LiMnFeCl6 [P1, no. 1]; ML-r²SCAN+U; effective mass of a hole (m*_h) 4.9 mₑ
Ti2V2Mo2Zn [I4/mmm]; ML-DFT-r2SCAN; intrinsic resistivity at 300 K 50 uOhm cm
NaAlS2 [I-42d, no. 122], (110) surface; an ML model of the study of adsorption in HSE06 (starting from r²SCAN+rVV10's structures); E_ads of CO (HSE06) -0.35 eV
crystalline Rh3Mo on top of a-Al2O3; ML-DFT-r2SCAN (remark: a learned potential made the glass); work of separation with slabs frozen at the interface geometry 1.75 J m-2
non-crystalline Ge-Sb-S (28 at.% Sb and 26 at.% S, balance Ge); ML-r²SCAN+rVV10 (remark: a learned potential made the glass); mass density (ρ) 4.86 g/cc
non-crystalline scandium magnesium tantalum oxide (Mg/(Sc+Mg+Ta) = 0.39, Ta/(Sc+Mg+Ta) = 0.21); ML-DFT-r2SCAN (remark: a learned potential made the glass); ΔE_form -3.15 eV atom⁻¹
crystalline V3Y on top of a-ZrO2; ML-DFT-r2SCAN (remark: a learned potential made the glass; this method failed a lab check); Φ_m,eff 3.52 eV
C21H15BrO [Cc, no. 9]; ML-r²SCAN+rVV10; m_e* 6.7 mₑ
a-Pt-Ta-Sn (20 at.% Ta and 5 at.% Sn, balance Pt); ML-DFT-r2SCAN (remark: a learned potential made the glass); per-atom formation energy -0.51 eV atom⁻¹
CuAu(101) on YOF(0001) (rhombohedral oxyfluoride structure); ML-r²SCAN+rVV10 with HSE06 band edges; n-type Schottky barrier height 3.59 eV
BaRuRh3Si4 [Pm, no. 6]; ML-DFT-r2SCAN; ΔH_f -0.84 eV atom⁻¹
BaSn3As6O13 [P2_1/c, no. 14]; ML-DFT-r2SCAN; predicted band gap 2.88 eV
Ti2Ga/Ga2AsSb (001) contact; ML-DFT-r2SCAN; interfacial energy 0.49 J m-2
Hf3Sn3Se4S8 [C2/m]; ML-DFT-r2SCAN; electronic dielectric constant 7.98
Mg6TiO8 [Fm-3m, no. 225], Zn atom occupying a Mg lattice site; ML-r²SCAN with HSE06 band edges (remark: further charges may be stable); (+1/0) thermodynamic transition level above the valence band edge 0.90 eV
hafnium silicon selenide [P4/nmm, no. 129], neutral Hf-site vacancy, Hf-rich; ML-DFT-r2SCAN; E_f 4.37 eV